{"formula": "Ba8In4CuRh3Au2", "sg": "P-6m2", "xc": "ML-r²SCAN", "transverse elastic wave velocity v_t [km s⁻¹]": 1.28}
{"formula": "Bi4MnRhLa2", "sg": "Amm2", "xc": "ML-r2SCAN+rVV10", "transverse elastic wave velocity v_t [km s⁻¹]": 1.63}